These calculated values have been blurred a little, so none is exact

monoclinic HfO2 (P21/c), Al on Hf's site next to interstitial H
functional: approximate DFT-HSE06
(0/2-) level relative to the valence band maximum: 5.11 eV

wurtzite gallium nitride (#186), Li<sub>i</sub>–Cd<sub>Ga</sub>
functional: approximate DFT-HSE06
E<sub>bind</sub> for (Cd<sub>Ga</sub>–Li<sub>i</sub>)<sup>0</sup> formed from Cd<sub>Ga</sub><sup>1-</sup> + Li<sub>i</sub><sup>1+</sup> (energy cost of separating the pair): 0.61 eV